Estimated by a model fitted to DFT

Compound	Theory	Remark	Work of separation [J/m²]
Pm-3m Fe4N(100) on P41212 MgAs4(100)	surrogate r²SCAN+rVV10	this method failed a lab check: work of separation	2.57
cubic Cu3TaTe4(110) with a cubic AlSb(110) overlayer	surrogate r²SCAN+rVV10	-	0.67
rhombohedral PtTe(0001) with a cubic MgPd(111) overlayer	surrogate r²SCAN+rVV10	-	1.59
trigonal SrGeTeO6(11-20) with a hexagonal FeSn(0001) overlayer	surrogate r²SCAN+rVV10	this method failed a lab check: work of separation	2.49
TiSi-terminated Ti5Si3(10−11) (Mn5Si3 structure) covered by Sr(001)	surrogate r²SCAN+rVV10	this method has passed no lab check, and failed one on pairs that react	1.75
I4/mmm Y2BiO2(101) on I4/m Ti5Se4(100)	surrogate r²SCAN+rVV10	-	0.51
tetragonal ZrO2(001) with a cubic BaZrO3(110) overlayer	surrogate r²SCAN+rVV10	-	2.11
orthorhombic YF3(010) with an orthorhombic SiSe2(010) overlayer	surrogate r²SCAN+rVV10	-	0.23